Machine-learning estimates, not calculations

P63/mmc Ti2InN(0001) on P63/mmc Na3P(0001) | estimated r2SCAN+rVV10 (remark: this method failed a lab check: work of separation) | work of separation per unit area 0.82 J/m2
Pm-3m CuAu3(111) on Fddd TiSi2(010) | estimated r2SCAN+rVV10 | work of separation per unit area 2.81 J/m2
PdCoO2 (01-12) [R-3m] grown on Ru2B3 (10-10) [P6_3/mmc] | estimated r2SCAN+rVV10 | work of separation per unit area 3.17 J/m2
YSe (100) [Fm-3m] grown on SrRuO3 (010) [Pnma] | estimated r2SCAN+rVV10 | work of separation per unit area 4.5 J/m2
K (111) [Im-3m] grown on Pd2Si (0001) [P-62m] | estimated r2SCAN+rVV10 | work of separation per unit area 1.23 J/m2
CaO2H2 (0001) [P-3m1] grown on Te (10-10) [P3_121] | estimated r2SCAN+rVV10 | work of separation per unit area 0.25 J/m2
NbIr (101) [P4/mmm] grown on SrMg2Bi2 (10-11) [P-3m1] | estimated r2SCAN+rVV10 (remark: this method failed a lab check: work of separation) | work of separation per unit area 1.68 J/m2
Cmcm TiSi2(001) on Fm-3m Co(100) | estimated r2SCAN+rVV10 | work of separation per unit area 4.24 J/m2
P-6m2 NbN(10-10) on P42/mnm MgF2(101) | estimated r2SCAN+rVV10 (remark: this method failed a lab check: work of separation) | work of separation per unit area 0.91 J/m2
Pd (001)–TaN-terminated TaN (11−21) (ε-TaN type) interface | estimated r2SCAN+rVV10 (remark: this method has passed no lab check, and failed one on pairs that react) | interface separation energy 3.78 J/m2
Ni3Si (111) [Pm-3m] grown on V2AlC (0001) [P6_3/mmc] | estimated r2SCAN+rVV10 | work of separation per unit area 5.45 J/m2
Ru (0001)–anti-rutile-type Ti2N (101) interface | estimated r2SCAN+rVV10 (remark: this method has passed no lab check, and failed one on pairs that react) | interface separation energy 4.13 J/m2
Pb (001)–tugarinovite-type MoO2 (−101) interface | estimated r2SCAN+rVV10 (remark: this method has passed no lab check, and failed one on pairs that react) | interface separation energy 0.58 J/m2
Fm-3m TaC(100) on P6/mmm YCu5(10-10) | estimated r2SCAN+rVV10 | work of separation per unit area 2.63 J/m2
B (01-12) [R-3m] grown on Rb2SnCl6 (100) [Fm-3m] | estimated r2SCAN+rVV10 | work of separation per unit area 0.52 J/m2
Pm-3m Sr3SnO(100) on I4/mcm Ni2B(211) | estimated r2SCAN+rVV10 | work of separation per unit area 2.24 J/m2